Estimated by a model fitted to DFT

ML-predicted r2SCAN+rVV10 predicts that cubic MgPd(110)/WC-type MoP(10-11) has a work of separation (WoS) of 2.86 J m-2.
ML-predicted r2SCAN+rVV10 predicts that cubic Mo3Ge(100)/monoclinic BiVO4(11-1) (remark: this method failed a lab check: work of separation) has a work of separation (WoS) of 2.09 J m-2.
ML-predicted r2SCAN+rVV10 gives WC-type MoP(10-10)/monoclinic MoO2(100) a work of separation (WoS) of 1.39 J m-2.
ML-predicted r2SCAN+rVV10 gives P213 RhSi(110) on R-3c Ni3C(10-14) a work of separation (WoS) of 4.47 J m-2.
ML-predicted r2SCAN+rVV10 gives tetragonal TiSb2(112)/cubic LiBr(110) (remark: this method failed a lab check: work of separation) a work of separation (WoS) of 0.53 J m-2.
ML-predicted r2SCAN+rVV10 predicts that cubic RbCl(110)/orthorhombic InS(100) has a work of separation (WoS) of 0.23 J m-2.
ML-predicted r2SCAN+rVV10 gives P63/mcm Sc5Ge3(10-11) on I4/mmm NbGa3(101) a work of separation (WoS) of 3 J m-2.
ML-predicted r2SCAN+rVV10 predicts that C15 ZrW2(111)/cubic ScSe(100) has a work of separation (WoS) of 2.31 J m-2.